Approximate values from a learned model for possibly hypothetical materials (not first-principles results):

## CHf2Se MAX phase, (10-11) slab
ML-r2SCAN results
surface energy σ: 1.89 J m-2

## BaSnxTi1−xO3 (x = 0.5)/Ba0.5Pb0.5Hf0.5Ti0.5O3 (substrate: SrZr0.75Sn0.25O3(001))
an ML model of a dielectric-dependent hybrid + SOC results
remark: this method failed a lab check
barrier height for holes going from BaSn0.5Ti0.5O3 to Ba0.5Pb0.5Hf0.5Ti0.5O3: -0.69 eV

## ZrSnSe4 [P-3m1], (10-16) surface
ML-r2SCAN+rVV10 results
surface energy σ: 0.39 J m-2

## trigonal Cs2O6PtTe [P-3m1]
ML-r2SCANh results
electronic dielectric constant: 3.33

## InP(100) with a ZrB12 overlayer
ML-r2SCAN results
interfacial energy γ: 1.33 J m-2

## tetragonal AlGaSb2 [I-42d], (101) slab, from the bulk band edges
ML-HSE06 results
ionisation energy: 4.75 eV

## single-layer α-In2Se3 (octahedral In down)/Ni(111) interface
ML-r2SCAN+rVV10 results
Wad (unrelaxed): 1.91 J m-2

## spinel-type ZnAl2O4(001) covered by Sb(0001)
ML-r2SCAN+rVV10 with HSE06 band edges results
n-type SBH: 2.97 eV